# Learned estimates of DFT results for possibly hypothetical materials (not calculations)

ML-DFT (r2SCAN) run on K2Na2Eu4Ta2O13 (I-4m2) finished: predicted band gap Eg = 0.3 eV
ML-DFT-PBEsol run on MoIn2Ti3NO (No. 156), (01-11) surface plane finished: surface energy σ = 1.5 J m-2